Estimated by a model fitted to DFT

crystal  method  remark  result
R-3m MoB2(10-14) on P63/mmc Cd(0001)  ML-estimated r2SCAN+rVV10  -  work of separation per unit area 1.8 J m-2
film of tetragonal Nb$_5$Si$_3$(100) on tetragonal SrO$_2$(001)  ML-estimated r2SCAN+rVV10  this method failed a lab check: work of separation  work of separation per unit area 5.6 J m-2
film of hexagonal Sc$_2$O$_2$S(0001) on vacancy-ordered double perovskite Cs$_2$ZrCl$_6$(111)  ML-estimated r2SCAN+rVV10  -  work of separation per unit area 0.3 J m-2
interface between Os(0001) and TiO2-terminated cubic perovskite-structured SrTiO$_3$(001)  ML-estimated r2SCAN+rVV10  this method failed a lab check: a work of adhesion's change between two substrates  interface separation energy 1.7 J m-2